Compound & Functional & Interface energy [J/m²] \\
\hline
HfGa$_3$/InAlP$_2$(001) interface & ML-DFT-r2SCAN & 0.6 \\
LaIr$_5$/AlGaAs$_2$(001) interface & ML-DFT-r2SCAN & -0.5 \\
CaBi$_2$/AlGaSb$_2$(001) interface & ML-DFT-r2SCAN & -0.2 \\
LaOs2 on ZnO(0001) & ML-DFT-r2SCAN & -4.5 \\
Zn/3C-SiC(110) interface & ML-DFT-r2SCAN & 2.1 \\
ZrSi$_2$/GaN(000-1) interface & ML-DFT-r2SCAN & 0.4 \\
Sm/SiGe(110) interface & ML-DFT-r2SCAN & -2.3 \\
Sc$_5$Si$_3$/diamond(110) interface & ML-DFT-r2SCAN & 3.5 \\